# ML estimates for possibly hypothetical materials (not simulated directly)

Crystal & Symmetry & System & Functional & Remark & Result \\
\hline
InAs₀.₃₁₂₅P₀.₆₈₇₅–In₀.₆₂₅Ga₀.₃₇₅As heterointerface on In₀.₆₂₅Ga₀.₃₇₅As(001) & - & - & ML-HSE06+SOC & this method failed a lab check & hole barrier from the first layer into the second -0.3 eV \\
Ga₃Ru₂Y & P4/mmm & - & ML-DFT-r2SCAN & - & bulk modulus 137 GPa \\
KSbO3/NaSbO3 on SrGeO3(001) & - & - & an ML model of a dielectric-dependent hybrid+SOC & this method failed a lab check & electron barrier from the first layer into the second 1.6 eV \\
Sn₇Au₅ & I4mm & neutral Sn vacancy (VSn), Sn-rich & ML-DFT-r2SCAN & - & formation energy 0.3 eV \\